Within ML-r2SCAN+rVV10 with HSE06 band edges, titanium(0001) bonded to lithium fluoride (001) is found to have an electron injection barrier of 4.61 eV.